# A fitted model's guesses for known or invented materials

monoclinic LiK₃Rb₂Br₆ (C2/m); ML-r2SCAN + SOC; conduction spin splitting coefficient α: 0.0000 eV Å